Estimates for ideal, clean interfaces

1. LaNi2 (111) on a CsO (010) substrate: ML-predicted r2SCAN+rVV10 (remark: this method failed a lab check: work of separation) work of interfacial separation 0.9 J m-2
2. CaF2 (111) on a MgGeN2 (100) substrate: ML-predicted r2SCAN+rVV10 work of interfacial separation 0.9 J m-2
3. cubic GaN (110) on a KAuO2 (011) substrate: ML-predicted r2SCAN+rVV10 work of interfacial separation 1 J m-2
4. cubic La (111) on a Ba3V2O8 (0001) substrate: ML-predicted r2SCAN+rVV10 (remark: this method failed a lab check: work of separation) work of interfacial separation 0.7 J m-2
5. Hf(0001) on MoSi2(110) (molybdenum disilicide structure): ML-predicted r2SCAN+rVV10 (remark: this method has passed no lab check, and failed one on pairs that react) work of separation (WoS) 4.3 J m-2
6. FeRh (100) on a NbAs (001) substrate: ML-predicted r2SCAN+rVV10 work of interfacial separation 4.4 J m-2
7. ThNi2 (0001) on a hexagonal Co (0001) substrate: ML-predicted r2SCAN+rVV10 work of interfacial separation 4.1 J m-2
8. NbGe2 (0001) on a RuAl (110) substrate: ML-predicted r2SCAN+rVV10 work of interfacial separation 4.2 J m-2
9. Pt (111) on β-gallia-type Al2O3 (100): ML-predicted r2SCAN+rVV10 (remark: this method failed a lab check: a work of adhesion's change between two substrates) work of separation (WoS) 0.7 J m-2
10. Ni3Ge (111) on a Tm2O2S (0001) substrate: ML-predicted r2SCAN+rVV10 (remark: this method failed a lab check: work of separation) work of interfacial separation 1.3 J m-2
11. NbC (100) on an Ag2SiS3 (001) substrate: ML-predicted r2SCAN+rVV10 (remark: this method failed a lab check: work of separation) work of interfacial separation 0.9 J m-2
12. Ti5Si3 (10-10) on a CuTe (001) substrate: ML-predicted r2SCAN+rVV10 work of interfacial separation 1.9 J m-2
13. HoS (100) on a PdSi (011) substrate: ML-predicted r2SCAN+rVV10 work of interfacial separation 1.7 J m-2
14. TiAl3 (112) on a B13C2 (0001) substrate: ML-predicted r2SCAN+rVV10 work of interfacial separation 3.8 J m-2
15. Fm-3m ThSe(100) on P63/mmc SrCuAs(10-10): ML-predicted r2SCAN+rVV10 (remark: this method failed a lab check: work of separation) work of interfacial separation 1 J m-2
16. Ti3InN (111) on a K2Te (111) substrate: ML-predicted r2SCAN+rVV10 (remark: this method failed a lab check: work of separation) work of interfacial separation 0.8 J m-2
17. MnPt (001) on a Si (100) substrate: ML-predicted r2SCAN+rVV10 (remark: this method failed a lab check: work of separation) work of interfacial separation 4.1 J m-2
18. Fm-3m Ir(111) on I4/mcm TiSb2(101): ML-predicted r2SCAN+rVV10 work of interfacial separation 3.4 J m-2
19. HfH2 (112) on a BP (100) substrate: ML-predicted r2SCAN+rVV10 (remark: this method failed a lab check: work of separation) work of interfacial separation 3 J m-2
20. RhTe (10-10) on an AlB2-type YSi2 (11-20) substrate: ML-predicted r2SCAN+rVV10 work of interfacial separation 1.3 J m-2
21. TiTe2 (0001) on a CuS (0001) substrate: ML-predicted r2SCAN+rVV10 work of interfacial separation 1 J m-2
22. BaTe3 (100) on a Cs2S3 (110) substrate: ML-predicted r2SCAN+rVV10 work of interfacial separation 0.4 J m-2
23. Ti5Te4 (100) on an AlInAs2 (100) [zincblende (110)] substrate: ML-predicted r2SCAN+rVV10 (remark: this method failed a lab check: work of separation) work of interfacial separation 0.4 J m-2
24. YPd3 (111) on a LuNbO4 (110) substrate: ML-predicted r2SCAN+rVV10 (remark: this method failed a lab check: work of separation) work of interfacial separation 1.4 J m-2
25. P3121 GeO2(10-11) on P2/c MgWO4(010): ML-predicted r2SCAN+rVV10 work of interfacial separation 0.8 J m-2
26. Mo (110) on a RuTe2 (100) substrate: ML-predicted r2SCAN+rVV10 (remark: this method failed a lab check: work of separation) work of interfacial separation 2.5 J m-2
27. Tl (0001) on Ti-terminated Ti2SC (0001): ML-predicted r2SCAN+rVV10 (remark: this method has passed no lab check, and failed one on pairs that react) work of separation (WoS) 2.3 J m-2
28. Cu2CdSiTe4 (103) on a MgO2H2 (0001) substrate: ML-predicted r2SCAN+rVV10 work of interfacial separation 0.2 J m-2
29. Zr (10-11) on a CaMg2N2 (0001) substrate: ML-predicted r2SCAN+rVV10 (remark: this method failed a lab check: work of separation) work of interfacial separation 1.9 J m-2
30. Ni (111) on a HfIr3 (100) substrate: ML-predicted r2SCAN+rVV10 work of interfacial separation 5.1 J m-2
31. Fm-3m DyH2(111) on Pnma Ca3AsN(100): ML-predicted r2SCAN+rVV10 (remark: this method failed a lab check: work of separation) work of interfacial separation 0.8 J m-2
32. Fm-3m Al(111) on Pm-3m Ca3BiN(100): ML-predicted r2SCAN+rVV10 (remark: this method failed a lab check: work of separation) work of interfacial separation 1.3 J m-2